# Properties predicted by machine learning for known or invented materials

1. film of PbBrF(001) (P4/nmm) on CsF(100) (Fm-3m): ML-r2SCAN+rVV10 with HSE06 band edges VBM of the film relative to the substrate -0.71 eV
2. film of Ge(111) (Fd-3m) on Cu2ZnSnS4(100) (I-4): ML-r2SCAN+rVV10 with HSE06 band edges VBM of the film relative to the substrate 0.78 eV